All results below come from a machine-learned surrogate that estimates what the named method would give; none is a calculation or measurement. Some random noise has been added.

ML-r²SCAN predicts the segregation energy (minimum dopant energy over interface sites minus its energy within the semiconductor) for the Pd interstitial at the junction of TiCu2Al and Si(110) (remark: an idealized interface) to be about -1.72 eV.
The ML-r²SCAN data give the interfacial segregation energy for a single Cr interstitial where PdIn meets SiGe(001) (remark: an idealized interface) as -1.16 eV.
Evaluating the dopant segregation energy for a single Ag interstitial at an interface site in the HfN/Si(110) stack (remark: an idealized interface) with ML-r²SCAN gives about -1.3 eV.
ML-r²SCAN | VIr on Si(111) with a single H interstitial at the interface (remark: an idealized interface) | minimum segregation energy (interface minus semiconductor interior, at the most favourable site) | -1.2 eV
Question: For In occupying one Si site located at the Si(001)/BaSi boundary (remark: an idealized interface), what is the best-site segregation energy (interface minus semiconductor interior) in ML-r²SCAN? Answer: -2.44 eV.
The value we adopt for the ML-r²SCAN interfacial segregation energy (energy at the preferred interface site, taking the semiconductor interior as zero) of an interface between Y3Ge5 and Si(111) containing an interstitial Nb atom (remark: an idealized interface) is -0.82 eV.
For the Ga_Ge substitutional defect at an interface site in the Er5Si3 (Mn5Si3 type)/Ge(001) stack (remark: an idealized interface), we find the ML-r²SCAN dopant segregation energy (best interface site relative to the semiconductor interior, negative if the interface is preferred) to be about -1.01 eV.
Note on the Se_Ge substitutional defect at an interface site in the WNi4/Ge(111) stack (remark: an idealized interface): solute segregation energy (energy with the dopant at its preferred interface site less that with it in the semiconductor) with ML-r²SCAN is about -2.26 eV.
Applied to the P-on-Si substitution sitting between the Au (fcc) film and the Si(110) surface (remark: an idealized interface), ML-r²SCAN gives the segregation energy (minimum dopant energy over interface sites minus its energy within the semiconductor) as about -0.83 eV.
In the case of N at an interstitial site at the junction of YCu5 and Si(001) (remark: an idealized interface), the dopant segregation energy (best interface site relative to the semiconductor interior, negative if the interface is preferred) from ML-r²SCAN is about -2.63 eV.
According to ML-r²SCAN, the interface segregation energy (referenced to the dopant inside the semiconductor, negative if the best interface site attracts it) for a single Co interstitial sitting between the a-Sc0.9Hf0.1O1.55 film and the Si(001) surface (remark: an idealized interface; a learned potential made the glass) equals -0.3 eV.
The ML-r²SCAN functional places the best-site segregation energy (interface minus semiconductor interior) for C occupying one Ge site at the junction of In and Ge(110) (remark: an idealized interface) at -0.3 eV.
In this work, the best-site segregation energy for interstitial B at the YGa2/SiGe(110) interface (remark: an idealized interface) at the ML-r²SCAN level is -2.9 eV.
